Estimated by a model fitted to DFT

{"compound": "monoclinic ZrO2", "system": "W_Zr-H_i complex", "method": "ML-estimated HSE06", "binding energy evaluated at the conduction band's bottom [eV]": 0.11}
{"compound": "cuprite Cu2O", "system": "nearest-neighbor pair of Na in place of one Cu atom and B in place of one Cu atom", "method": "ML-estimated HSE06", "pair binding energy at total charge 0 [eV]": 0.3}
{"compound": "wurtzite GaN", "system": "Co_i-F_i pair", "method": "estimated HSE06", "binding energy (positive if they attract) (Fermi level at the valence band's top) [eV]": 0.45}
{"compound": "HfZrO4", "system": "diffusing S interstitials, q = 0, ordered ferroelectric", "method": "ML-estimated HSE06", "long-range migration barrier [eV]": 0.92}
{"compound": "alpha-quartz SiO2", "space_group": "P3221", "system": "vacancy on the Si sublattice as a nearest neighbour of an extra H atom between lattice sites", "method": "ML-HSE06", "binding energy (attraction positive) for v_Si(-1) + H_i(+1) → v_Si–H_i(0) [eV]": 3.61}
{"compound": "cubic Y2O3", "space_group": "Ia-3", "system": "Zr on the Y sublattice paired with I substituting for O at nearest-neighbour distance", "method": "ML-predicted HSE06", "association energy for I_O(-1) + Zr_Y(-1) → I_O–Zr_Y(-2) [eV]": 0.81}
{"compound": "SiC", "space_group": "P63mc", "system": "Cr hopping via vacancies, 4H, on Si's site, paired with a vacancy of Si, charge +1", "method": "estimated HSE06", "activation energy for migration [eV]": 5.73}
{"compound": "silicon", "system": "Li interstitial paired with the Li_i defect at nearest-neighbour distance", "method": "ML-HSE06", "remark": "shallow levels aren't counted", "thermodynamic charge transition level (+2/0) from the valence band [eV]": 0.96}
{"compound": "In0.5Ga0.5As, with In and Ga in alternate (001) planes (the real alloy is mostly random)", "system": "interstitial W, q = +2", "method": "ML-predicted r2SCAN", "migration barrier [eV]": 0.96}
{"compound": "InGaZnO4", "space_group": "P2/m", "system": "one Sr atom in place of a host Zn atom and substitutional W on the In site on neighbouring sites, an ordered alloy", "method": "ML-HSE06", "complex binding energy with E_F at mid-gap [eV]": 0.15}
{"compound": "beta-Si3N4", "system": "Si vacancy directly beside substitutional Ag on the Si site", "method": "ML-HSE06", "remark": "shallow levels aren't counted", "-6/-7 thermodynamic level (from VBM) [eV]": 4.22}
{"compound": "Ga2O3", "space_group": "C2/m", "system": "Ta_Ga with a neighbouring V_Ga [-1], β-phase", "method": "estimated r2SCAN", "migration energy [eV]": 2.69}